{"compound": "TiV₄O₁₂", "space_group": "C2", "method": "ML-r2SCAN", "electron Frohlich coupling": 3.64}
{"compound": "α-Ba₂P₂O₇", "method": "ML-r2SCAN", "electron Frohlich coupling": 3.33}
{"compound": "Ra8PtSi2O14", "space_group": "P63", "method": "ML-r2SCAN", "electron Frohlich coupling": 7.0}
{"compound": "Ca₃CdTiMoO₉", "space_group": "P6₃mc", "method": "ML-r2SCAN", "electron Frohlich coupling": 6.0}
{"compound": "Al₄GeO₈", "space_group": "Im3̄m", "method": "ML-r2SCAN", "electron Frohlich coupling": 1.71}
{"compound": "ScAlAs₂", "space_group": "P4̄m2", "method": "ML-r2SCAN+rVV10 and r2SCAN", "electron Frohlich coupling": 0.45}
{"compound": "MgBiF₅", "space_group": "P1̄", "method": "ML-r2SCAN", "electron Frohlich coupling": 5.9}
{"compound": "HgC4N2H4Cl2", "space_group": "C2/m", "method": "ML-r2SCAN+rVV10 and r2SCAN", "electron Frohlich coupling": 5.1}